Machine-learning estimates, not calculations

Cu (100) on a MnIr (112) substrate was studied in surrogate r2SCAN+rVV10, where its ideal work of separation (W_sep) equals 3.6 J m-2. SrGd2O4 (001) on a rhombohedral InSe (0001) substrate was studied in surrogate r2SCAN+rVV10, where its ideal work of separation (W_sep) equals 0.3 J m-2. Nb5Ge3 (110) on a SiO2 (001) (P4_12_12) substrate was studied in surrogate r2SCAN+rVV10 (remark: this method failed a lab check: work of separation), where its ideal work of separation (W_sep) equals 2.5 J m-2. Within surrogate r2SCAN+rVV10, P63/mmc Ti(0001) on Fm-3m Ac(110) is found to have an ideal work of separation (W_sep) of 2.3 J m-2. ZrSi2 (001) on an In (110) substrate was studied in surrogate r2SCAN+rVV10, where its ideal work of separation (W_sep) equals 1.5 J m-2. Within surrogate r2SCAN+rVV10, Im-3m Mo(111) on Fd-3m C(111) (remark: this method failed a lab check: work of separation) is found to have an ideal work of separation (W_sep) of 5.7 J m-2. Within surrogate r2SCAN+rVV10, Fm-3m LaMg3(110) on P-421c Pd4S(100) is found to have an ideal work of separation (W_sep) of 3.6 J m-2. Si (100) on a MoO3 (100) substrate was studied in surrogate r2SCAN+rVV10, where its ideal work of separation (W_sep) equals 3.5 J m-2. Within surrogate r2SCAN+rVV10, Mo3Si (100) on a Cs2TeCl6 (100) substrate (remark: this method failed a lab check: work of separation) is found to have an ideal work of separation (W_sep) of 0.5 J m-2. Within surrogate r2SCAN+rVV10, R32 Ni3S2(10-11) on Fd-3m MgRh2O4(110) (remark: this method failed a lab check: work of separation) is found to have an ideal work of separation (W_sep) of 1.6 J m-2. Within surrogate r2SCAN+rVV10, LaMg (100) on a TaB2 (10-11) substrate is found to have an ideal work of separation (W_sep) of 2.5 J m-2. Within surrogate r2SCAN+rVV10, Ru5Si3 (110) on a BaTe2 (112) substrate (remark: this method failed a lab check: work of separation) is found to have an ideal work of separation (W_sep) of 2 J m-2. MnS (100) on a SrMg2N2 (10-11) substrate was studied in surrogate r2SCAN+rVV10, where its ideal work of separation (W_sep) equals 1 J m-2. Within surrogate r2SCAN+rVV10, Pm-3m HfRu(110) on P42/mnm TiO2(100) (remark: this method failed a lab check: work of separation) is found to have an ideal work of separation (W_sep) of 2.1 J m-2. I41/amd TiO2(112) on P-3m1 Er2O2Se(01-11) was studied in surrogate r2SCAN+rVV10, where its ideal work of separation (W_sep) equals 0.9 J m-2. Within surrogate r2SCAN+rVV10, Cu2GeS3 (010) on a PbSe (110) substrate is found to have an ideal work of separation (W_sep) of 0.5 J m-2. Ti2C (100) on a SrMg (100) substrate was studied in surrogate r2SCAN+rVV10, where its ideal work of separation (W_sep) equals 1.9 J m-2. Within surrogate r2SCAN+rVV10, InAs (110) on a ScPdSb (100) substrate is found to have an ideal work of separation (W_sep) of 1.1 J m-2. Zr3Al3C5 (0001) on a Bi2O2Se (101) substrate was studied in surrogate r2SCAN+rVV10 (remark: this method failed a lab check: work of separation), where its ideal work of separation (W_sep) equals 2 J m-2. Within surrogate r2SCAN+rVV10, TiTe2 (0001) on a ZnSe2 (100) substrate (remark: this method failed a lab check: work of separation) is found to have an ideal work of separation (W_sep) of 0.3 J m-2. Within surrogate r2SCAN+rVV10, Pm-3m TbHg(100) on I4/mcm Ba3TiS5(001) (remark: this method failed a lab check: work of separation) is found to have an ideal work of separation (W_sep) of 1.4 J m-2. PtSn2 (111) on a TaNi3 (100) substrate was studied in surrogate r2SCAN+rVV10, where its ideal work of separation (W_sep) equals 2.5 J m-2. Within surrogate r2SCAN+rVV10, Nb3Se4 (11-20) on a Rh (111) substrate is found to have an ideal work of separation (W_sep) of 2 J m-2. Within surrogate r2SCAN+rVV10, tetragonal HfO2 (100) on a SrY2O4 (001) substrate is found to have an ideal work of separation (W_sep) of 2 J m-2. C2/m MgV2O6(10-1) on P212121 Ag2SiO3(001) was studied in surrogate r2SCAN+rVV10, where its ideal work of separation (W_sep) equals 0.6 J m-2. Within surrogate r2SCAN+rVV10, LaBi (100) on a ThSe (100) substrate is found to have an ideal work of separation (W_sep) of 0.7 J m-2. Within surrogate r2SCAN+rVV10, Hf2Si (101) on a LuMg (110) substrate is found to have an ideal work of separation (W_sep) of 2.7 J m-2. LaSn3 (100) on a Mo3Ge (100) substrate was studied in surrogate r2SCAN+rVV10, where its ideal work of separation (W_sep) equals 3.5 J m-2. Within surrogate r2SCAN+rVV10, Nb (100) on a Pm (0001) substrate is found to have an ideal work of separation (W_sep) of 2.9 J m-2. Within surrogate r2SCAN+rVV10, Fd-3m Ti2C(100) on P42/ncm AuI(001) (remark: this method failed a lab check: work of separation) is found to have an ideal work of separation (W_sep) of 1 J m-2. WS2 (0001) on a Si (110) substrate was studied in surrogate r2SCAN+rVV10, where its ideal work of separation (W_sep) equals 0.3 J m-2. α-W (110) on a CaNb2O6 (010) substrate was studied in surrogate r2SCAN+rVV10 (remark: this method failed a lab check: work of separation), where its ideal work of separation (W_sep) equals 1.9 J m-2.